A fitted model's guesses (not simulated directly)

## ScAg3 (space group R-3m), (11-20) face
ML-r2SCAN+rVV10 results
electron work function: 4.23 eV

## Ti2CrBO6 (space group C2)
ML-r2SCAN+U and HSE06 results
high-frequency dielectric constant ε∞: 5.29

## ThZrN2 (space group R-3m), (10-14) surface
ML-DFT (r2SCAN) results
r2SCAN-calculated fluorine adsorption energy ΔE_F: -2.82 eV

## In dissolved in Cu at 850 K
ML-DFT (r2SCAN) results
ΔG_seg at grain boundaries: -0.54 eV